These calculated values have been blurred a little, so none is exact.

According to approximate HSE06, the binding energy of the complex for neutral defects (isolated defects minus complex) for the Al_Zn–Cu_Zn center in wurtzite ZnO equals about 0.11 eV.
For the Si/Si0.75Ge0.25(001) heterostructure with Te replacing an interfacial Ge or Si atom (1.66×10¹⁴ atoms/cm²) (remark: the alloy is an ordered stand-in), approximate r2SCAN gives the energy at the Si site in the second atomic layer of Si0.75Ge0.25 relative to the main interface site as -0.03 eV.
Going by approximate r²SCAN with HSE06 band edges, the Schottky barrier Φ_p for BeAu on ZnO(10-10) (remark: this method failed its lab check) should be about 1.87 eV.
Here the E_seg per defect for a Σ27(115) grain boundary in Cu with C in hole 1 and S for its roomy atom and its tight atom taken out is given by approximate r2SCAN as -0.60 eV.
For the electron Schottky barrier shift Δφ_Bn of the Sb_Si defect coordinated to 3 Ge and 1 Si at site 1 in plane 2 of Si0.5Ge0.5/a-Ti0.50(Si,Ge)0.50 junction sample 11, approximate r²SCAN (VASP, relaxed, spin orbit: False) yields -0.83 eV.
Approximate r2SCAN | diffusion of phosphorus-site arsenic via phosphorus vacancies in InP (F-43m, zinc-blende, q=-1) | migration barrier in all three dimensions | 2.59 eV
We report the approximate r2SCAN (-/0) defect level above the top of the valence band for the point defect V_B in cubic BN as 1.65 eV.
We report the approximate HSE06 binding energy of the complex for Fermi energy at mid-gap (isolated defects minus complex) for the C_O–Si_Hf center in HfO2 (Pca21) as 2.5 eV.
This section concerns 1L-WTe2/1L-HfS2 (remark: unreliable, as it has next to no gap), whose conduction band offset (top layer relative to the bottom layer) in approximate r²SCAN+rVV10 with HSE06 band edges is 0.7 eV.
The binding energy of the complex for neutral defects (isolated defects minus complex) for the B_Ga–O_As center in zinc-blende GaAs (F-43m), according to approximate HSE06, is about 0.37 eV.
The value we adopt for the approximate HSE06 binding energy of the complex for neutral defects (isolated defects minus complex) of Cl on C's site next to a vacancy of C in 4H-SiC (P63mc) (remark: Cl_C–v_C(0) has rearranged away from the named sites) is about 3.7 eV.
The approximate HSE06 + spin-orbit coupling prediction for the valence band offset (first layer relative to the second layer) of Ge/Al0.6875Ga0.3125P0.875Sb0.125 on Ge(110) is 1.23 eV.
With approximate r²SCAN+rVV10 with HSE06 band edges, the conduction band offset (top layer relative to the bottom layer) for 1L-MoSeS/1L-HfSe2 is 0.39 eV.
Entry for the Al_Hf–F_O center in HfO2 (Pca21): approximate HSE06 binding energy of the complex for Al_Hf^{0} + F_O^{+} -> (Al_Hf–F_O)^{+} (isolated defects minus complex) = 0.57 eV.
We consider C on O's site next to Nb on Hf's site in monoclinic HfO2 (P21/c), for which the approximate HSE06 binding energy of the complex for neutral defects (isolated defects minus complex) is about 2.04 eV.
For a system consisting of the Hf_In–F_i center in bixbyite In2O3 (remark: Hf_In–F_i can rearrange into a lower defect; F_i can rearrange into a lower defect), the approximate HSE06 binding energy of the complex for neutral defects (isolated defects minus complex) is about 2.2 eV.
If you need the valence band offset (bottom layer relative to the top layer) for ZrSSe on WSi2N4 (remark: this method failed a lab check: barrier for holes), approximate r²SCAN+rVV10 with HSE06 band edges gives about 0.6 eV.
The approximate r2SCAN functional places the lowest energy found relative to the nearest-neighbour configuration for defects 3.61 Å apart in charge state 0 for the B_C–P_Si center in beta-SiC at 0.86 eV.
